# A fitted model's guesses for possibly hypothetical materials (not first-principles results)

When Mg4La10Ca3Ge3Te6 (space group P-4m2) is calculated with ML-r2SCAN meta-GGA, the intraband plasma frequency is 1.98 eV.

When I41/amd ScVO4(101) on R-3m Bi2Se3(0001) is calculated with ML-r2SCAN+rVV10 with HSE06 band edges, the valence band discontinuity ΔEv (positive if higher in ScVO4) is -1.54 eV.

When MnRa2B6O12 (space group R-3) is calculated with ML-r2SCAN+U, the valence-band hole effective mass is 7.1 m₀.

When Sn6As7Sb (space group C2) is calculated with ML-r2SCAN+rVV10, the predicted band gap Eg is 0.04 eV.

When a-ZrO2 with an Al3Pd metal gate is calculated with ML-r2SCAN meta-GGA (remark: a learned potential made the glass; this method failed a lab check), the effective work function is 3.62 eV.

We ran ML-r2SCAN+rVV10 with HSE06 band edges on Ta(110) on a TiO2-terminated cubic perovskite-structured BaTiO3(001) substrate and found that its n-type SBH is -0.04 eV.

We ran ML-r2SCAN meta-GGA on the (311) surface of ScPd2In (space group Fm-3m) and found that its work function φ is 3.87 eV.

We ran ML-r2SCAN meta-GGA on glassy Zr–Lu–O (22.7 at.% Zr, 12.8 at.% Lu and 64.5 at.% O) (remark: a learned potential made the glass) and found that its static dielectric constant ε0 is 20.5.

We ran ML-r2SCAN meta-GGA on Ga2Sn2O3 (space group P21/m) (remark: without LO-TO splitting) and found that its highest Γ-point phonon frequency is 599 1/cm.

We ran ML-r2SCAN meta-GGA on the (11-2) surface plane of Ca-Rh compound Ca4Rh3 (space group C2/c) and found that its work function φ is 2.91 eV.

We ran ML-r2SCAN meta-GGA on the Mg12Ge5O24C(100) surface (space group P1) and found that its surface formation energy is 1.23 J/m2.

We ran ML-r2SCAN+rVV10 on the (0001) surface plane of zirconium tin carbide Zr2SnC (space group P63/mmc) and found that its work function φ is 4.70 eV.

When I4/mmm WSi2(110) on P63/mmc AlSe(0001), fit 2 is calculated with ML-r2SCAN+rVV10 with HSE06 band edges (remark: this method failed a lab check), the n-type SBH is 0.41 eV.

When the strontium nickel gallium germanide SrNiGaGe2 (space group P4/nmm) is calculated with ML-HSE06 hybrid DFT, the predicted band gap Eg is 0.00 eV.

We ran ML-r2SCAN meta-GGA on hafnium in copper at 800 K and found that its intergranular segregation free energy is -0.83 eV.

We ran ML-r2SCAN+rVV10 on C2S3 (space group P2/c) and found that its shear modulus is 7.0 GPa.